These calculated values have been blurred a little, so none is exact

approximate HSE06 predicts that the Zr_Hf-V_Hf complex in m-HfO2 (remark: the host may rearrange around Zr_Hf–v_Hf(-1); Zr_Hf–v_Hf(-4) may not be converged) has a thermodynamic charge transition level (-1/-4) from the valence band of 1.94 eV.